Surrogate-model predictions

Task: estimate the ML-r²SCAN+rVV10 result for the Al (001)–MgO (110) (rock salt structure) interface (remark: this method failed a lab check: a work of adhesion's change between two substrates).
Answer: work of separation (WoS) 1.7 J/m2

Task: estimate the ML-r²SCAN+rVV10 result for a monoclinic Ta₂Te₃ (201̄)/tetragonal Nb₃Si₂ (100) junction.
Answer: work of interfacial separation 1.7 J/m2

Task: estimate the ML-r²SCAN+rVV10 result for a hexagonal Sm (0001)/tetragonal BaO₂ (110) junction (remark: this method failed a lab check: work of separation).
Answer: work of interfacial separation 4.2 J/m2

Task: estimate the ML-r²SCAN+rVV10 result for a trigonal Ti₂O (0001)/orthorhombic SrSn (010) junction.
Answer: work of interfacial separation 1.5 J/m2

Task: estimate the ML-r²SCAN+rVV10 result for a trigonal Sb₂Te (0001)/tetragonal AgInSe₂ (101) junction (remark: this method failed a lab check: work of separation).
Answer: work of interfacial separation 0.3 J/m2

Task: estimate the ML-r²SCAN+rVV10 result for an orthorhombic Ru₅Si₃ (010)/tetragonal AgGaS₂ (110) junction (remark: this method failed a lab check: work of separation).
Answer: work of interfacial separation 2.1 J/m2

Task: estimate the ML-r²SCAN+rVV10 result for a cubic LaNi₂ (111)/cubic K (110) junction.
Answer: work of interfacial separation 0.5 J/m2

Task: estimate the ML-r²SCAN+rVV10 result for Pnma Ni3B(001) on Cmcm ZrGe2(010).
Answer: work of interfacial separation 3.9 J/m2

Q: What does ML-r²SCAN+rVV10 give for a rhombohedral Ni₃Se₂ (101̄1)/orthorhombic Y₃Ge₅ (001) junction?
A: The work of interfacial separation is 1.5 J/m2.

Q: What does ML-r²SCAN+rVV10 give for the Co (0001)–SrSnO₃ (001) (orthorhombic perovskite structure) interface (remark: this method failed a lab check: a work of adhesion's change between two substrates)?
A: The work of separation (WoS) is 2.2 J/m2.

Q: What does ML-r²SCAN+rVV10 give for P21/c Co2Al9(001) on Fm-3m Al(100)?
A: The work of interfacial separation is 3.2 J/m2.

Task: estimate the ML-r²SCAN+rVV10 result for the Ta (110)–TiSi-ended Ti₅Si₃ (0001) (Mn5Si3 structure) interface (remark: this method has passed no lab check, and failed one on pairs that react).
Answer: work of separation (WoS) 4.2 J/m2

Task: estimate the ML-r²SCAN+rVV10 result for the Zr (0001)–NiGe (111) (MnP structure) interface (remark: this method has passed no lab check, and failed one on pairs that react).
Answer: work of separation (WoS) 3.7 J/m2

Q: What does ML-r²SCAN+rVV10 give for a cubic YNi₂ (100)/orthorhombic Y₄C₅ (110) junction?
A: The work of interfacial separation is 2.6 J/m2.

Task: estimate the ML-r²SCAN+rVV10 result for I41/amd HfSiO4(101) on I-42m Cu2WS4(001).
Answer: work of interfacial separation 0.4 J/m2

Task: estimate the ML-r²SCAN+rVV10 result for a cubic K (110)/cubic CaF₂ (110) junction (remark: this method failed a lab check: work of separation).
Answer: work of interfacial separation 0.4 J/m2

Task: estimate the ML-r²SCAN+rVV10 result for Pm-3m LuMg(110) on P6/mmm CoSn(20-21).
Answer: work of interfacial separation 2.7 J/m2

Task: estimate the ML-r²SCAN+rVV10 result for a cubic DyH₂ (111)/orthorhombic ScSi (010) junction.
Answer: work of interfacial separation 1.5 J/m2

Q: What does ML-r²SCAN+rVV10 give for a rhombohedral RbSmS₂ (101̄4)/rhombohedral KHoS₂ (101̄4) junction?
A: The work of interfacial separation is 1.1 J/m2.

Q: What does ML-r²SCAN+rVV10 give for a cubic Fe (110)/cubic ErNiSb (110) junction (remark: this method failed a lab check: work of separation)?
A: The work of interfacial separation is 2.9 J/m2.

Task: estimate the ML-r²SCAN+rVV10 result for P63/mmc Re(10-10) on P-31c Ti6O(10-10).
Answer: work of interfacial separation 5 J/m2

Q: What does ML-r²SCAN+rVV10 give for an orthorhombic TiB (001)/hexagonal Ti (101̄0) junction?
A: The work of interfacial separation is 5.7 J/m2.

Q: What does ML-r²SCAN+rVV10 give for a rhombohedral ZnGeO₃ (0001)/hexagonal MgMoN₂ (0001) junction?
A: The work of interfacial separation is 2.4 J/m2.

Task: estimate the ML-r²SCAN+rVV10 result for I41/amd ThCl4(101) on P4mm PbTiO3(100).
Answer: work of interfacial separation 0.3 J/m2

Q: What does ML-r²SCAN+rVV10 give for an orthorhombic V₂MoO₈ (010)/cubic ZrO₂ (110) junction?
A: The work of interfacial separation is 1.4 J/m2.

Task: estimate the ML-r²SCAN+rVV10 result for a cubic ZrW₂ (110)/hexagonal K₃Bi (0001) junction (remark: this method failed a lab check: work of separation).
Answer: work of interfacial separation 1.2 J/m2

Q: What does ML-r²SCAN+rVV10 give for a cubic LaNi₂ (110)/W (110) (Pm3̄n) junction?
A: The work of interfacial separation is 4.2 J/m2.

Task: estimate the ML-r²SCAN+rVV10 result for a rhombohedral NiS (101̄1)/cubic SrHg (100) junction.
Answer: work of interfacial separation 3 J/m2

Task: estimate the ML-r²SCAN+rVV10 result for a tetragonal Sn (100)/orthorhombic PrScO₃ (001) junction (remark: this method failed a lab check: work of separation).
Answer: work of interfacial separation 0.9 J/m2

Q: What does ML-r²SCAN+rVV10 give for a hexagonal ThNi₂ (101̄0)/cubic TmAu (110) junction?
A: The work of interfacial separation is 3.3 J/m2.

Task: estimate the ML-r²SCAN+rVV10 result for a hexagonal MoP (101̄0)/orthorhombic BaPdS₂ (110) junction (remark: this method failed a lab check: work of separation).
Answer: work of interfacial separation 0.7 J/m2

Task: estimate the ML-r²SCAN+rVV10 result for a cubic TmAu (100)/rhombohedral Sr₃P₂O₈ (011̄2) junction (remark: this method failed a lab check: work of separation).
Answer: work of interfacial separation 1.2 J/m2